All results below come from a machine-learned surrogate that estimates what the named method would give; none is a calculation or measurement. Some random noise has been added.

For reference, the estimated r²SCAN interface segregation energy (referenced to the dopant inside the semiconductor, negative if the best interface site attracts it) for the iron interstitial in the interfacial region of ScSi/Ge(110) (remark: an idealized interface) is -2.7 eV.
Estimated r²SCAN puts the energy of segregation (dopant at the optimal interface site minus dopant in the semiconductor) for interstitial molybdenum at the interface between Ti2AlN (MAX phase) and Si(100) (remark: an idealized interface) at about -1.9 eV.
Applied to a Cl atom occupying a Se lattice site neighboring a Na interstitial (Cl_Se–Na_i) in 2H-WSe2, estimated HSE gives the complex binding energy for neutral pair from neutral constituents (positive means attraction) as 0.4 eV.
Note that the estimated HSE binding energy (positive if they attract) (between neutral defects) for the (Ba_Sn–N_O) defect complex in tetragonal SnO is about 0.2 eV.
Note that the estimated HSE pairing energy for neutral pair from neutral constituents (positive if bound) for Bi on O's site next to Li on Ce's site in ceria (CeO2) (Fm-3m) is 5.3 eV.
Estimated r²SCAN interfacial work of separation for Al(111)/C40-structured TaSi2(11-21) with carbon at an areal density of 5.2 nm^-2 between film and substrate (remark: not checked against measurements): 1.88 J/m2.
For Ag(111) bonded to B-terminated aluminium diboride-structured VB2(0001) with 1.1e15 boron atoms per square centimetre in between (remark: not checked against measurements), we find the estimated r²SCAN relaxed separation work to be 1.5 J/m2.
For reference, the estimated HSE binding energy of the complex for neutral defects (energy cost of separating the pair) for the F_C–S_C center in 4H-SiC is about 1.4 eV.
The estimated r²SCAN prediction for the bulk-to-interface segregation energy of an extra aluminum atom between lattice sites at the plane of contact between Y2Au (relaxed from COD 2018284) and SiGe(100) (remark: an idealized interface) is about -3.3 eV.
Here the relaxed separation energy per unit area for TiN(001) on HfO2(100) (polar orthorhombic hafnia type) with 1/4 ML of carbon where the two meet (remark: this method failed a lab check: a work of adhesion's change between two substrates) is given by estimated r²SCAN+rVV10 as about 1.8 J/m2.
At the estimated HSE level, the pair binding energy (neutral defects, positive = bound) for Mn on Ge's site next to S on Ge's site in zinc-blende SiGe (F-43m, an ordered alloy) is about 2.15 eV.
The estimated HSE value of the binding energy (positive if they attract) (between neutral defects) for W on Si's site next to interstitial Mo in diamond cubic Si (Fd-3m) is 2.3 eV.
For Sb on Si's site next to Sc on Si's site in diamond cubic Si (Fd-3m), estimated HSE gives the E_b (> 0 is attractive) for neutral pair from neutral constituents as 1.9 eV.
Q: What is the estimated HSE binding energy of the complex (neutral defects, positive = bound) for a P_O-V_O pair in α-SnO (P4/nmm, tetragonal)? A: 1.9 eV.
